The following values are all machine-learning estimates of the named functional's results, rather than calculations or measurements. Some random noise has been added.

Property: relaxed separation energy per unit area; system: Sb(0001) on wurtzite-type ZnO(10-10) with 1.83 ML of Cr between them (remark: this method failed a lab check: a work of adhesion's change between two substrates); ML-predicted r2SCAN+rVV10 value: about 1.6 J/m2.
For the Pt(111)/YF3(010) (β-YF3 structure) interface after the addition of O impurities at 1.2e15 cm⁻² (remark: this method failed a lab check: a work of adhesion's change between two substrates), the work of adhesion (energy per area to part the interface into relaxed surfaces, leaving the impurity where the energy is lower) expected from ML-predicted r2SCAN+rVV10 is about 0.4 J/m2.
In the ML-predicted r2SCAN description of spinel-type MgGa2O4(001) coated with Pt(111), with 10.1 atoms of F per square nanometre at the boundary (remark: not checked against measurements), the work of separation (relaxed separated slabs minus the joined interface, per unit area, with the impurity on its preferred side) is about 0.6 J/m2.
Our ML-predicted r2SCAN+rVV10 estimate of the impurity-modified work of separation for a film of In(101) on B-type pentoxide-type Ta2O5(111) with 3.0 atoms/nm² of Zr at the interface (remark: this method failed a lab check: a work of adhesion's change between two substrates) is 1.40 J/m².
According to ML-predicted r2SCAN, the relaxed interfacial work of separation for anti-CdI2-type Nb2C(01-11) coated with Ir(001), with 12.4 H atoms per square nanometre at the boundary (remark: not checked against measurements) equals 2.7 J/m2.
The table lists the ML-predicted r2SCAN relaxed work of separation (cost per unit area of detaching the film, with the impurity on the more favourable face) for a film of Au(111) on scheelite-type BaWO4(001) with an amount of Cl equivalent to 0.85 ML at the interface (remark: not checked against measurements) as about 0.0 J/m2.
If you need the relaxed work of separation for a film of Pd(001) on Y2O3(110) (bixbyite structure) with 1.1e15 Mn atoms per square centimetre at the interface (remark: not checked against measurements), ML-predicted r2SCAN gives 1.9 J/m².
Note on Al(001) on B-ended aluminium diboride-type AlB2(0001) with 0.45 ML of H between them (remark: this method has passed no lab check, and failed one on pairs that react): relaxed interfacial work of separation with ML-predicted r2SCAN+rVV10 is about 1.86 J/m2.
The ML-predicted r2SCAN relaxed separation work (lower of the values for leaving the impurity on the film or on the substrate) for the Cu(111)-on-B2O3(01-11) (trigonal boria structure) interface carrying 5.1e14 Si atoms per square centimetre (remark: not checked against measurements) is 0.11 J/m².
